Surrogate-model predictions

| Crystal | Theory | Remark | Ideal work of separation (W_sep) [J/m^2] |
|---|---|---|---|
| cubic HfN(100)/monoclinic Ta2Se3(10-1) interface | ML-predicted r2SCAN+rVV10 | - | 1.42 |
| cubic Ni(100)/tetragonal Ta5Ge3(110) interface | ML-predicted r2SCAN+rVV10 | - | 5.05 |
| cubic Co2FeAl(111)/trigonal La2O2S(0001) interface | ML-predicted r2SCAN+rVV10 | this method failed a lab check: work of separation | 2.33 |
| tetragonal HfSiS(001)/hexagonal MoN(10-10) interface | ML-predicted r2SCAN+rVV10 | - | 1.16 |
| cubic TiRe(100)/cubic GeTe(111) interface | ML-predicted r2SCAN+rVV10 | this method failed a lab check: work of separation | 3.09 |
| orthorhombic SrRuO3(010)/tetragonal AlInP2(001) [zincblende (100)] interface | ML-predicted r2SCAN+rVV10 | this method failed a lab check: work of separation | 1.96 |
| TiSi2(111) [Fddd]/hexagonal Be(10-10) interface | ML-predicted r2SCAN+rVV10 | - | 2.4 |
| Fd-3m LiZn(110) on P63/mmc GaS(0001) | ML-predicted r2SCAN+rVV10 | this method failed a lab check: work of separation | 0.54 |